Learned estimates of DFT results for possibly hypothetical materials (not first-principles results)

With ML-r2SCAN+rVV10 with HSE06 band edges, we obtain for the Al$_{2}$TiO$_{5}$(010)/Bi$_{2}$Te$_{3}$(0001) heterointerface an E$_{v}$(Al$_{2}$TiO$_{5}$) - E$_{v}$(Bi$_{2}$Te$_{3}$) of -3.64 eV. With ML-r2SCAN+D3, we obtain for amorphous Sb21Si24Ge22Te18Se15 (remark: a learned potential made the glass) a ΔE$_{f}$ of 0.01 eV atom⁻¹. With ML-HSE06, we obtain for antisite Sc on the N sublattice in Y$_{4}$ScN$_{5}$ (I4/m) (remark: further charges may be stable) a (+/0) CTL above the VBM of 1.04 eV. With ML-HSE06, we obtain for Sn$_{21}$Ge$_{3}$P$_{32}$ (Fd$\bar{3}$m) a high-frequency dielectric constant ε$_{∞}$ of 11.6. With ML-r2SCAN+rVV10, we obtain for RbAgRuCl$_{6}$ (01$\bar{1}$) (P1) a surface energy of 0.20 J m⁻². Calculations on Ba$_{2}$PdO$_{4}$ (I4/mmm) with ML-r2SCAN yield an elastic shear modulus of 51 GPa. Calculations on an isolated Mg impurity in fcc silver with ML-r2SCAN yield a dissolution energy from the elemental solute of -0.55 eV. With ML-r2SCAN+rVV10, we obtain for Nb(110) on top of NbGa$_{3}$(101) (remark: this method failed a lab check) a separation work of 3.97 J m⁻².